Estimated by a model fitted to DFT

* SiC (space group P63mc), Bi migration by the vacancy mechanism, 4H, on Si's site, paired with a vacancy of Si, charge -1: estimated r2SCAN migration barrier 4.14 eV
* InP (space group F-43m), vacancy-mediated Al diffusion, zinc-blende, on In's site, paired with a vacancy of In, charge -3: surrogate r2SCAN migration enthalpy 2.19 eV
* rhombohedral LaAlO3, interstitial Fe in charge state +1: surrogate HSE06 migration barrier 1.58 eV
* Sc2O3, -5 state of the Li_Sc–V_Sc complex, bixbyite: ML-predicted r2SCAN migration energy 1.92 eV
* ZrO2 (space group P42/nmc), interstitial Na diffusion, tetragonal, charge +1: ML-estimated HSE06 kinetic barrier to long-range diffusion 1.94 eV
* TiO2, Hf_i in charge state +2, anatase: estimated r2SCAN diffusion barrier 1.73 eV
* MoS2 (space group P63/mmc), W migration by the interstitial mechanism, bulk 2H, charge +4: ML-estimated HSE06 hopping barrier for long-range diffusion 1.52 eV
* GeO2 (space group P3121), interstitial P atoms with charge +3, α-quartz: surrogate HSE06 migration barrier 1.54 eV
* monoclinic HfO2, B on interstitial sites carrying total charge -1: estimated HSE06 kinetic barrier to long-range diffusion 2.01 eV
* ZnS, Re interstitial in the +2 charge state, zinc-blende: ML-r2SCAN energy barrier for diffusion (excluding formation) 1.16 eV
* GaAs (space group F-43m), Ta on interstitial sites in the +3 charge state, zinc-blende: surrogate HSE06 migration enthalpy 1.71 eV
* orthorhombic YF3, +2 state of mobile interstitial Cr: ML-estimated HSE06 kinetic barrier to long-range diffusion 1.57 eV
* θ-Al2O3, Cd interstitial in charge state +2: ML-r2SCAN migration enthalpy 0.78 eV
* Y3Al5O12, mobile interstitial Sr in charge state +2, garnet: ML-predicted r2SCAN hopping barrier for long-range diffusion 1.03 eV
* SnO2 (space group P42/mnm), interstitial N diffusion, rutile, charge +2: ML-r2SCAN activation energy for migration 1.18 eV
* Si2N2O (space group Cmc21), Hf interstitial with charge +1, orthorhombic: estimated r2SCAN migration energy 1.11 eV